La2Y6Mg21Sc4Co27 in R3m
functional: ML-r²SCAN
shear modulus of elasticity: 36.9 GPa

tetragonal CaP5Sb in P4/mmm
functional: ML-r²SCAN
shear modulus of elasticity: 19.8 GPa

monoclinic Cu3AgIn in C2/m
functional: ML-r²SCAN
shear modulus of elasticity: 31.4 GPa

orthorhombic Mn2Hf3Si4 in Pnma
functional: ML-r²SCAN
shear modulus of elasticity: 95 GPa